{"compound": "MgRhSr2", "space_group": "R3m", "method": "ML-r2SCAN+rVV10", "Drude plasma energy (maximum over directions) [eV]": 3.82}
{"compound": "aluminum vanadate", "space_group": "I41md", "system": "at 300 K", "method": "ML-DFT (r2SCAN)", "phonon thermal diffusivity [mm²/s]": 2.18}
{"compound": "B4HfMn3", "space_group": "P63/m", "method": "ML-DFT (r2SCAN)", "unscreened Drude plasma frequency ħω_p [eV]": 2.01}
{"compound": "NaCuC2", "space_group": "P42/mmc", "method": "ML-r2SCAN with spin–orbit coupling", "conduction-band spin-splitting coefficient α [eV Å]": 0.0000}